| compound | space group | case | theory | formation energy E_f [eV] |
|---|---|---|---|---|
| Ba₅Al₃F₁₉ (barium aluminum fluoride) | I4/m | v_Al (q = 0), Al-rich limit | ML-DFT (r2SCAN) | 15.30 |
| V₅Si₃ (vanadium silicide) | C222₁ | Va_Si (q = 0), Si-rich limit | ML-DFT (r2SCAN) | 3.24 |
| Pa3ScOs2Au6 | P6/mmm | neutral Os vacancy, Os-rich | ML-DFT (r2SCAN) | 1.04 |
| Al2Ga2Sb3N | Amm2 | neutral N vacancy, N-rich | ML-DFT (r2SCAN) | 2.96 |
| intermetallic Ba₃Mg₇Al₂ | R-3m | v_Mg (q = 0), Mg-rich limit | ML-DFT (r2SCAN) | 0.75 |
| SnCrO₂ (tin chromium oxide) | R-3m | v_Sn (q = 0), Sn-rich limit | ML-r2SCAN+U | 0.83 |
| intermetallic TiCu₈ | C2/m | v_Cu (q = 0), Cu-rich limit | ML-DFT (r2SCAN) | 1.01 |
| emplectite (CuBiS₂) | - | v_S (q = 0), S-rich limit | ML-r2SCAN+rVV10 | 2.01 |